Surrogate-model predictions

Q: What does ML-estimated HSE06 hybrid DFT give for the Be–As complex (Be_Ga–As_In) in monoclinic InGaZnO₄ (indium gallium zinc oxide) (space group P2/m, monoclinic) (ordered mixed crystal) (remark: shallow levels aren't counted)?
A: The (1-/1+) thermodynamic transition level below the conduction band edge is 0.18 eV.

Q: What does ML-estimated HSE06 hybrid DFT give for the P–Cl complex (P_C–Cl_C) in 3C-carborundum (space group F4̄3m, cubic) (remark: shallow levels aren't counted)?
A: The (3+/4+) thermodynamic transition level below the conduction band edge is 1.31 eV.

Task: estimate the estimated HSE06 hybrid DFT result for the Si–Mn complex (Si_Hf–Mn_Hf) in orthorhombic HfO₂ (hafnium(IV) oxide) (space group Pca2₁, orthorhombic) (remark: shallow levels aren't counted).
Answer: (1+/2+) thermodynamic transition level below the conduction band edge 5.25 eV

Task: estimate the estimated HSE06 hybrid DFT result for the C–Mo complex (Cᵢ–Mo_Ga) in zincblende gallium monophosphide (remark: shallow levels aren't counted).
Answer: (0/1+) thermodynamic transition level below the conduction band edge 1.44 eV

Q: What does surrogate HSE06 hybrid DFT give for the vacancy–Nb complex (Vac_Ca–Nb_Ca) in fluorite calcium difluoride (remark: shallow levels aren't counted)?
A: The (0/1+) thermodynamic transition level below the conduction band edge is 5.46 eV.

Q: What does ML-HSE06 hybrid DFT give for the Ni–Be complex (Niᵢ–Be_Ge) in α-germanium (remark: shallow levels aren't counted)?
A: The (1-/0) thermodynamic transition level below the conduction band edge is 0.73 eV.

Q: What does ML-HSE06 hybrid DFT give for the Sr–C complex (Sr_Al–C_O) in corundum (aluminum(III) oxide) (remark: shallow levels aren't counted)?
A: The (2+/3+) thermodynamic transition level below the conduction band edge is 5.69 eV.

Task: estimate the ML-estimated HSE06 hybrid DFT result for the C–As complex (Cᵢ–As_Ge) in rutile germanium(IV) oxide (space group P4₂/mnm, tetragonal) (remark: shallow levels aren't counted).
Answer: (1+/2+) thermodynamic transition level below the conduction band edge 1.53 eV

Task: estimate the surrogate HSE06 hybrid DFT result for In on Al's site next to Mg on Al's site in wurtzite AlN (space group P63mc) (remark: shallow levels aren't counted).
Answer: (1-/0) thermodynamic transition level below the conduction band edge 4.87 eV

Task: estimate the ML-HSE06 hybrid DFT result for C on O's site next to Mo on Ga's site in β-Ga2O3 (space group C2/m) (remark: shallow levels aren't counted).
Answer: (2+/3+) thermodynamic transition level below the conduction band edge 2.42 eV

Q: What does ML-estimated HSE06 hybrid DFT give for Al on Ga's site next to Mo on Ga's site in wurtzite GaN (space group P63mc) (remark: shallow levels aren't counted)?
A: The (2+/3+) thermodynamic transition level below the conduction band edge is 2.43 eV.

Q: What does ML-predicted HSE06 hybrid DFT give for the In–Fe complex (In_Si–Fe_Si) in sinoite (disilicon dinitride oxide) (remark: shallow levels aren't counted)?
A: The (3-/2-) thermodynamic transition level below the conduction band edge is 1.26 eV.

Task: estimate the ML-HSE06 hybrid DFT result for the Mn–P complex (Mnᵢ–P_Hf) in monoclinic HfZrO₄ (hafnium zirconate) (space group Pc, monoclinic) (ordered mixed crystal) (remark: shallow levels aren't counted).
Answer: (4+/5+) thermodynamic transition level below the conduction band edge 4.24 eV